Rough figures, taken from calculations and perturbed at random

approximate HSE run on corundum (Al2O3), Si-Ca pair (Si_Al–Ca_Al) finished: (0/+) CTL below the CBM = 7.04 eV
approximate HSE run on beta-N4Si3, P-C pair (P_Si–C_Si) finished: (-/0) CTL below the CBM = 1.52 eV
approximate HSE run on 4H-SiC (P63mc), Al on Si's site next to interstitial C finished: (+/3+) CTL below the CBM = 3.08 eV
approximate HSE run on monoclinic HfO2 (P21/c), Sc-S pair (Sc_Hf–S_O) (remark: S_O–Sc_Hf(+5) may not be converged; a level of S_O–Sc_Hf may be missing) finished: (3+/5+) CTL below the CBM = 4.44 eV
approximate HSE run on beta-Ga2O3, vacancy-Ca pair (v_Ga–Ca_Ga) (remark: Ca_Ga–v_Ga(0) can rearrange into a lower defect; Ca_Ga–v_Ga can rearrange into a lower defect) finished: (-/0) CTL below the CBM = 3.22 eV
approximate HSE run on bixbyite In2O3, Mg-Ge pair (Mg_In–Ge_In) finished: (0/+) CTL below the CBM = 1.6 eV
approximate HSE run on α-quartz SiO2 (P3221), Hf on Si's site next to a vacancy of Si (remark: the host may rearrange around Hf_Si–v_Si(-1); Hf_Si–v_Si can rearrange into a lower defect) finished: (-/0) CTL below the CBM = 5.39 eV
approximate HSE run on ZnO (zinc oxide), vacancy-F pair (v_O–F_O) finished: (+/3+) CTL below the CBM = 2.17 eV
approximate HSE run on Si, Sn-N pair (Sn_Si–N_Si) finished: (-/0) CTL below the CBM = 0.5 eV
approximate HSE run on h-BN, vacancy-Al pair (v_B–Al_B) (remark: Al_B–v_B(-2) has rearranged away from the named sites) finished: (2-/-) CTL below the CBM = 2.67 eV
approximate HSE run on monoclinic O2Zr (P21/c), N-Ca pair (N_O–Ca_Zr) finished: (2+/3+) CTL below the CBM = 3.77 eV
approximate HSE run on rutile GeO2 (P42/mnm), vacancy-F pair (v_Ge–F_O) (remark: F_O–v_Ge can rearrange into a lower defect) finished: (3-/2-) CTL below the CBM = 2.05 eV